In place of calculations or measurements, all entries below give a machine-learned model's estimate of what the named method would yield. Some random noise has been added.

Within ML-estimated HSE06, the pairing energy (isolated neutral defects minus neutral pair, positive if bound) for an interstitial H atom in the first coordination shell of Ge on the In sublattice in InGaZnO4 comes to about 0.5 eV.
This section concerns the nearest-neighbour configuration of Si substituting for O and As on the O sublattice in ZnO (P63mc), whose complex binding energy (sum of the two neutral formation energies minus that of the neutral pair) in ML-estimated HSE06 is 1.3 eV.
Using ML-estimated HSE06, we find that the binding energy (drop in energy from two distant neutral defects to one neutral pair) for a defect pair in LaAlO3 (R-3c) with Zn at a site normally held by Al next to an empty O lattice site is 4.18 eV.
In this work, the pair dissociation energy (energy needed to split the neutral pair into isolated neutral defects) for one C atom in an interstitial position as a nearest neighbour of the Mn_i defect in zinc-blende GaAs at the ML-estimated HSE06 level is about 2.48 eV.
Modelling substitutional Mo on the Si site paired with S substituting for O at nearest-neighbour distance in zircon, ZrSiO4 with ML-estimated HSE06, one finds that the pair dissociation energy (energy needed to split the neutral pair into isolated neutral defects) is 0.9 eV.
Within the ML-estimated HSE06 approximation, the defect binding energy (pair and separate parts all uncharged, positive means bound) for the 1NN complex of the As-on-O substitution with interstitial Pt in crystalline InGaZnO4, with Ga and Zn ordered in rows takes the value 2.40 eV.
